ML estimates for real and hypothetical materials (not calculations).

According to ML-r2SCAN+rVV10, a-HfO₂–La₂O₃–ZrO₂ (67.5 mol% HfO₂, 22.7 mol% La₂O₃, 9.8 mol% ZrO₂) (remark: a learned potential made the glass) has an E of 114 GPa.

At the ML-r2SCAN+rVV10 level, amorphous Si71C9H15N5 at 2.350 g/cm³ (remark: a learned potential made the glass) shows an E of 118 GPa.